Machine-learning estimates, not calculations

Compound, Functional, Ideal work of separation [J m-2]
KO(110) on a BaTe(100) substrate, ML-r2SCAN+rVV10, 0.63
ScB12(110) on a FePt(100) substrate, ML-r2SCAN+rVV10, 4.81